(11-20) rhombohedral CuCs₃S₂ surface in No. 167 by ML-r2SCAN+rVV10 -> ionization potential 2.26 eV
Nb2S5 in Pccn, (001) surface by ML-r²SCAN -> ionization potential 5.91 eV
monoclinic gallium arsenate (GaAsO₄) in No. 14, (1 1 -1) face by ML-r2SCAN+U -> ionization potential 8.44 eV
orthorhombic potassium dihydrogen vanadate (KVO₂(OH)₂) in No. 19, (0 0 1) face by ML-r²SCAN -> ionization potential 6.79 eV
(1 1 0) monoclinic ZnBa₂PN surface in No. 11 by ML-r2SCAN+rVV10 -> ionization potential 3.02 eV
SrCa2S3 in Pnma, (001) surface by ML-r²SCAN -> ionization potential 4.89 eV
(0 0 1) orthorhombic ScP₅O₁₄ surface in No. 62 by ML-r²SCAN -> ionization potential 8.42 eV
Sr2TaN3 in Cmc21, (110) surface by ML-PBEsol -> ionization potential 2.62 eV